At the ML-r2SCAN level, the (011) surface of Sr4In3Ga (space group Pmm2) shows a work function of 2.71 eV.
At the ML-r2SCAN+rVV10 level, glassy 74.2SiO2·13.2Y2O3·12.6Al2O3 (remark: a learned potential made the glass) shows a Young's modulus of 84 GPa.
According to ML-r2SCAN+rVV10, glassy Si0.87Ca0.13O0.385N0.99 (remark: a learned potential made the glass) has a formation energy of -1.62 eV/atom.
At the ML-r2SCAN+rVV10 with HSE06 band edges level, Fm-3m Cs2PbCl6(111) on C2/m MgV2O6(001) shows a valence offset (film less substrate) of -0.41 eV.
According to ML-r2SCAN+rVV10, Bi11As2Pt2 (space group C2, no. 5) has a predicted band gap of 0.00 eV.
At the ML model of the study of adsorption in HSE06+D4 (starting from r2SCAN's structures) level, the PbTi2C MAX phase (0001) surface shows an adsorption energy of CO by HSE06+D4 of -3.20 eV.
At the ML model of the study of adsorption in HSE06 (starting from r2SCAN's structures) level, a (001) slab of thallium europium fluoride TlEuF4 (space group P4/mmm, no. 123) shows an adsorption energy of CO by HSE06 of 0.04 eV.
At the ML-r2SCAN+rVV10 level, the europium bismuth antimonide EuBiSb (space group P21/m, no. 11) shows a formation energy of -0.82 eV per atom.
At the ML-r2SCAN+rVV10 with HSE06 band edges level, the S_Sm defect in samarium gallium sulfide SmGaS3 (space group Pnma, no. 62) (remark: further charges may be stable; 4f levels left out) shows a transition level above valence band (0/-1) of 1.10 eV.
At the ML-r2SCAN+rVV10 level, GeS (space group P213, no. 198) shows a bulk modulus of 25.7 GPa.
According to ML-r2SCAN, amorphous SiO2/HfO2 with an oxide layer of 50% Nb and 50% Sc (remark: a learned potential made the glass; this method failed a lab check; the HfO2 is largely crystalline) has a threshold shift of -0.110 V.
According to ML-r2SCAN, the copper indium titanium selenide CuInTiSe3 (space group Cmcm, no. 63) has a hole mass of 0.49 m_e.
At the ML-r2SCAN level, a dilute As impurity in Ag (space group Fm-3m, no. 225) shows a heat of solution from its element of 0.39 eV.
At the ML-r2SCAN level, a BeCu/InAs (001) Schottky contact shows an interface energy of 1.21 J/m².
According to ML-r2SCAN, the magnesium nickel phosphide Mg3Ni4P4 (space group Immm, no. 71) has a shear modulus of 63 GPa.
According to ML-r2SCAN, La4Hf2Ni5 intermetallic (space group P2/m, no. 10) has a formation energy of -0.23 eV per atom.
At the ML-r2SCAN+rVV10 level, the radium strontium calcium selenide Ra2SrCaSe4 (space group P2/m, no. 10) shows an electron effective mass of 0.43 electron masses.
At the ML-r2SCAN level, melt-quenched amorphous Co66Ti14B20 (remark: a learned potential made the glass) shows a density of 7.66 g/cm³.
According to ML-r2SCANh, SmHP4O12 (space group P-1, no. 2) has a static dielectric constant of 5.90.
According to ML-r2SCAN with HSE06 band edges, the Eu_Sr defect in CaSr2BN3 (space group P4/mmm, no. 123) (remark: further charges may be stable) has a transition level above valence band (+1/0) of 0.88 eV.
At the ML-r2SCAN level, the zinc gallium tin nitride ZnGa3SnN5 (space group P21, no. 4) shows a shear modulus of 93 GPa.
According to ML-r2SCAN+rVV10, AlGa3Sb2P2 (space group C2, no. 5) has a formation energy of -0.33 eV per atom.
According to ML-r2SCAN+rVV10, glassy 44.7In2O3·42.4TeO2·6.8Ga2O3·6.1SnO2 (remark: a learned potential made the glass) has a Young's modulus of 85 GPa.
According to ML-r2SCAN, Cs2TlRhF6 (space group Fm-3m) has a bulk modulus of 42.4 GPa.
At the ML-r2SCAN with HSE06 band edges level, the Ga_Zn defect in zinc gallium tin phosphide ZnGa2SnP4 (space group I-42m, no. 121) (in the growth that favours it most) (remark: further charges may be stable) shows a formation energy with Fermi level in mid gap of 0.16 eV.
At the ML-HSE06+SOC level, InAsSb (6.25% Sb)/In0.6875Ga0.3125As0.6875P0.3125 on a (001) InP substrate (remark: this method failed a lab check) shows a hole barrier from the first layer into the second of 0.35 eV.
At the ML-r2SCAN level, Cu3Be intermetallic (space group I-4, no. 82) shows a plasma frequency of 6.34 eV.
At the ML model of a learned potential level, glassy As36Sb7S57 shows a density of 3.21 g/cm³.
At the ML-HSE06, on the structure from r2SCAN level, the gadolinium gold oxide GdAu3O6 (space group P63mc, no. 186) shows an electronic permittivity in HSE06 of 5.12.
At the ML-r2SCAN+rVV10 level, monolayer PtS2 on Ti2CCl2 shows a unrelaxed work of separation of 0.24 J/m².
At the ML-r2SCAN+rVV10 level, C12H10CuN12 (space group P-1, no. 2) shows a hole mass of 14.1 m_e.
According to ML-r2SCAN, the yttrium rhodium osmium sulfide YRhOsS5 (space group Fdd2, no. 43) has a phonon-limited resistivity at 300 K of 117 μΩ cm.